cubic LiBr (100) grown on tetragonal CaO2 (001)
functional: ML-r2SCAN+rVV10
remark: this method failed a lab check
ideal work of separation: 0.34 J m-2